Machine-learning estimates for known or invented materials.

1. MoSiSe$_4$ (space group P$\bar{3}$m1): ML-DFT-r2SCAN predicted band gap E$_g$ 0.5 eV
2. amorphous Ni37N56Ti7: ML-DFT-r2SCAN (remark: a learned potential made the glass; the modulus is about 15% above a fully relaxed glass's) Young modulus 98 GPa
3. CrTa$_{12}$Ge$_{26}$ (space group C2/m), (111) slab: ML-r²SCAN+rVV10 work function Φ 4.5 eV
4. ScIr6Sn (space group I-4m2), (112) surface: ML-DFT-r2SCAN O adsorption energy (r2SCAN) -0.4 eV